Rough figures, taken from calculations and perturbed at random

formula & space group & case & theory & remark & result \\
\hline
4H-SiC & - & aluminum atom occupying a silicon site next to an aluminum atom occupying a silicon site & approximate HSE06 & - & -1/-2 transition level relative to the CBM (downward) 2.77 eV \\
InGaAs2 & - & mobile interstitial Br [+1], ordered zinc-blende & approximate HSE06 & - & long-range migration barrier (within the (0 0 1) plane) 1.25 eV \\
rutile GeO2 & - & single Ge vacancy and the As_Ge substitutional defect on neighbouring sites & approximate HSE06 & As_Ge–v_Ge can rearrange into a lower defect & ε(-2/-3) referenced to the valence band edge 1.93 eV \\
beta-Ga2O3 & C2/m & V_Ga defect paired with one Ge atom in place of a host Ga atom at nearest-neighbour distance & approximate HSE06 & the host may rearrange around Ge_Ga–v_Ga(+1) & transition level above valence band (+1/0) 0.64 eV \\
bixbyite Sc2O3 & - & N atom occupying an O site paired with Si in place of one Sc atom & approximate HSE06 & - & association energy for N_O(+3) + Si_Sc(+1) → N_O–Si_Sc(+4) 0.56 eV \\
HfZrO4 & Pc & C atom occupying an O site next to a vacant O site, an ordered alloy & approximate HSE06 & - & association energy for C_O(+1) + v_O(+2) → C_O–v_O(+3) 1.09 eV \\
HfO2 & Pca21 & Ta migration by the interstitial mechanism, polar orthorhombic, charge +2, unpaired electrons: 1 & approximate r2SCAN & r2SCAN's barrier changed by +0.33 eV from the smaller supercell to the larger, so it may not be converged in the cell's size & long-range migration barrier (along [0 0 1]) 2.49 eV \\
diamond & - & Ge on C's site next to Si on C's site & approximate HSE06 & - & transition level for +1/0 relative to the VBM 0.44 eV \\